Calculated results with some random noise added

We ran approximate HSE06 on a silicon–oxygen divacancy in alpha-quartz SiO2 and found that its association energy (v_{O}⁰ + v_{Si}⁰ -> (v_{O}–v_{Si})⁰, positive = bound) is 4.82 eV. When diffusion of interstitial molybdenum in monoclinic ZrO2 (charge state +2, unpaired electrons: 2) is calculated with approximate r2SCAN (remark: In HSE06 the form with 0 unpaired electrons is 0.13 eV lower, and its own barrier is 3.35 eV), the [1 0 1] migration barrier is 2.98 eV. When a vacancy of O next to interstitial H in InGaZnO4 (P2/m) (an ordered alloy) is calculated with approximate HSE06 (remark: v_O–H_i(+3) may not be converged), the association energy (v_{O}²⁺ + H_{i}⁺ -> (v_{O}–H_{i})³⁺, positive = bound) is -0.11 eV. When a pair made of a missing nitrogen atom and scandium substituting for gallium in alpha-GaN is calculated with approximate HSE06, the association energy (Fermi level at the valence band maximum, positive = bound) is 0.07 eV.